Rough figures, taken from calculations and perturbed at random

{"formula": "quartz-type germanium dioxide", "case": "pair made of Y replacing Ge and H at an interstitial site", "xc": "approximate hybrid DFT (HSE06)", "remark": "Y_Ge can rearrange into a lower defect", "binding energy (positive if they attract) (between neutral defects) [eV]": 5.13}
{"formula": "alpha-quartz silica", "case": "pair made of Al replacing Si and Sn replacing Si", "xc": "approximate hybrid DFT (HSE06)", "binding energy (positive if they attract) (Al_Si(0) + Sn_Si(0) → Al_Si–Sn_Si(0)) [eV]": 0.5}
{"formula": "sapphire (alumina)", "case": "pair made of Cl replacing O and Hf replacing Al", "xc": "approximate hybrid DFT (HSE06)", "remark": "Cl_O–Hf_Al(0) has rearranged away from the named sites; the host may rearrange around Cl_O–Hf_Al(0)", "binding energy (positive if they attract) (Cl_O(+1) + Hf_Al(-1) → Cl_O–Hf_Al(0)) [eV]": 1.24}
{"formula": "zircon-type hafnium silicate", "case": "pair made of B replacing Si and F replacing O", "xc": "approximate hybrid DFT (HSE06)", "remark": "the host may rearrange around F_O(-1)", "binding energy (positive if they attract) (B_Si(-1) + F_O(-1) → B_Si–F_O(-2)) [eV]": -0.06}
{"formula": "4H-silicon carbide", "case": "pair made of F replacing C and Ge replacing Si", "xc": "approximate hybrid DFT (HSE06)", "binding energy (positive if they attract) (Fermi level at the valence band's top) [eV]": 0.17}
{"formula": "fcc aluminum", "case": "Pt–vacancy pair moving on the Al sublattice", "xc": "approximate DFT (r2SCAN)", "migration barrier (in all three dimensions) [eV]": 1.38}
{"formula": "baddeleyite-type hafnium oxide", "case": "pair made of Sc replacing Hf and Sc replacing Hf", "xc": "approximate hybrid DFT (HSE06)", "binding energy (positive if they attract) (Sc_Hf(0) + Sc_Hf(0) → Sc_Hf–Sc_Hf(0)) [eV]": 1.23}
{"formula": "wurtzite GaN", "sg": "P63mc", "case": "Ca on Ga's site next to P on N's site", "xc": "approximate hybrid DFT (HSE06)", "remark": "Ca_Ga–P_N(+5) can rearrange into a lower defect; Ca_Ga–P_N(+5) may not be converged; Ca_Ga–P_N can rearrange into a lower defect", "transition level above valence band (+5/+1) [eV]": 0.42}
{"formula": "ordered ferroelectric HZO", "case": "Ga_i diffusion, singly positive", "xc": "approximate hybrid DFT (HSE06)", "migration barrier (along [1 0 0]) [eV]": 1.51}
{"formula": "cubic BAs", "sg": "F-43m", "case": "Be on B's site next to a vacancy of As", "xc": "approximate hybrid DFT (HSE06)", "remark": "Be_B–v_As(-1) can rearrange into a lower defect; Be_B–v_As can rearrange into a lower defect; v_As(0) can rearrange into a lower defect", "binding energy (positive if they attract) (Be_B(-1) + v_As(0) → Be_B–v_As(-1)) [eV]": 1.07}
{"formula": "zinc-blende ZnSe", "case": "pair made of N replacing Se and a Zn vacancy defect", "xc": "approximate hybrid DFT (HSE06)", "remark": "N_Se–v_Zn can rearrange into a lower defect", "binding energy (positive if they attract) (Fermi level at the conduction band's bottom) [eV]": -1.23}
{"formula": "bixbyite indium oxide", "case": "Ga_i diffusion, triply positive", "xc": "approximate DFT (r2SCAN)", "migration barrier (in all three dimensions) [eV]": 0.33}
{"formula": "boron nitride (BN)", "sg": "F-43m", "case": "pair made of Be replacing B and O replacing N", "xc": "approximate hybrid DFT (HSE06)", "binding energy (positive if they attract) (Be_B(-1) + O_N(+1) → Be_B–O_N(0)) [eV]": 1.9}
{"formula": "YF3", "sg": "Pnma", "case": "Pt migration by the interstitial mechanism, orthorhombic, charge 0", "xc": "approximate DFT (r2SCAN)", "migration barrier (along [0 1 0]) [eV]": 0.98}
{"formula": "IGZO (InGaZnO4)", "sg": "P2/m", "case": "pair made of Al replacing Zn and antisite Ga on the Zn sublattice, chemically ordered alloy", "xc": "approximate hybrid DFT (HSE06)", "binding energy (positive if they attract) (Al_Zn(+1) + Ga_Zn(+1) → Al_Zn–Ga_Zn(+2)) [eV]": -0.03}
{"formula": "β-Si3N4", "sg": "P63/m", "case": "C on Si's site next to a vacancy of N", "xc": "approximate hybrid DFT (HSE06)", "remark": "C_Si–v_N(-3) can rearrange into a lower defect; C_Si–v_N can rearrange into a lower defect", "transition level above valence band (-2/-3) [eV]": 4.13}